Machine-learning estimates, not calculations

{"compound": "beta-silicon nitride", "space_group": "P6_3/m, no. 176", "system": "(B_Si + In_Si) complex", "method": "ML-HSE06", "remark": "shallow levels aren't counted", "(-/2-) defect level above the top of the valence band [eV]": 1.71}
{"compound": "monoclinic hafnium oxide", "system": "(Nb_Hf + Cr_i) complex", "method": "ML-HSE06", "remark": "shallow levels aren't counted", "(-/2-) defect level above the top of the valence band [eV]": 5.21}
{"compound": "HZO", "space_group": "Pc, no. 7", "system": "(Be_Hf + Be_i) complex, ordered mixed crystal", "method": "ML-HSE06", "remark": "shallow levels aren't counted", "(2+/0) defect level above the top of the valence band [eV]": 0.87}
{"compound": "alpha-quartz SiO2", "space_group": "P3221", "system": "Na on Si's site next to interstitial K", "method": "ML-HSE06", "remark": "shallow levels aren't counted", "acceptor ionization energy (0/-) [eV]": 2.7}
{"compound": "4H-SiC", "space_group": "P63mc", "system": "Mg on C's site next to interstitial Cu", "method": "ML-estimated HSE06", "remark": "shallow levels aren't counted", "(3+/2+) defect level above the top of the valence band [eV]": 0.04}
{"compound": "germanium-I", "system": "(C_i + Li_i) complex", "method": "surrogate HSE06", "remark": "shallow levels aren't counted", "(+/0) defect level above the top of the valence band [eV]": 0.37}
{"compound": "α-alumina", "space_group": "R-3c, no. 167", "system": "(Ca_Al + Li_Al) complex", "method": "surrogate HSE06", "remark": "shallow levels aren't counted", "(2+/+) defect level above the top of the valence band [eV]": 0.4}
{"compound": "wurtzite GaN", "space_group": "P63mc", "system": "Cd on Ga's site next to Si on N's site", "method": "surrogate HSE06", "remark": "shallow levels aren't counted", "(2+/0) defect level above the top of the valence band [eV]": 1.31}
{"compound": "cubic yttrium oxide", "space_group": "Ia-3, no. 206", "system": "(Sb_Y + H_i) complex", "method": "estimated HSE06", "remark": "shallow levels aren't counted", "(-/3-) defect level above the top of the valence band [eV]": 5.04}
{"compound": "2H-aluminum nitride", "system": "(Ge_Al + Sb_Al) complex", "method": "ML-predicted HSE06", "remark": "shallow levels aren't counted", "(-/2-) defect level above the top of the valence band [eV]": 5.55}
{"compound": "hexagonal lanthanum oxide", "system": "(Ag_La + S_O) complex", "method": "ML-estimated HSE06", "remark": "shallow levels aren't counted", "(2+/0) defect level above the top of the valence band [eV]": 2.01}
{"compound": "disilicon dinitride oxide", "space_group": "Cmc2_1, no. 36", "system": "(Cl_N + P_O) complex", "method": "ML-predicted HSE06", "remark": "shallow levels aren't counted", "(2+/+) defect level above the top of the valence band [eV]": 1.11}